Machine-learning estimates, not calculations

When In_i in the +3 charge state in polar orthorhombic HfO2 is calculated with ML-estimated r2SCAN, the migration barrier is 2.02 eV.